Machine-learning estimates, not calculations

With surrogate r2SCAN+rVV10, we obtain for tetragonal Zr3GeO8 (001) grown on aragonite-type NdBO3 (101) a separation work of 1.5 J m⁻².
With surrogate r2SCAN+rVV10, we obtain for CrB-type TaB (001) grown on orthorhombic CaAg (010) a separation work of 2 J m⁻².
Calculations on tetragonal Ti4O5 (101) grown on trigonal ZrTe2 (0001) with surrogate r2SCAN+rVV10 yield a separation work of 1.6 J m⁻².
With surrogate r2SCAN+rVV10, we obtain for hexagonal Ta5N6 (10-10) grown on tetragonal Hf3Te2 (001) a separation work of 1.2 J m⁻².
With surrogate r2SCAN+rVV10, we obtain for orthorhombic RuB2 (110) grown on tetragonal ZrH2 (112) a separation work of 2.9 J m⁻².
With surrogate r2SCAN+rVV10, we obtain for cubic YPd3 (100) grown on tetragonal AlInAs2 (001) [zincblende (100)] (remark: this method failed a lab check: work of separation) a separation work of 2 J m⁻².
With surrogate r2SCAN+rVV10, we obtain for NaTl-type LiGa (111) grown on hexagonal Ru (0001) a separation work of 2.6 J m⁻².
With surrogate r2SCAN+rVV10, we obtain for cubic InP (110) grown on monoclinic As2Se3 (010) a separation work of 0.4 J m⁻².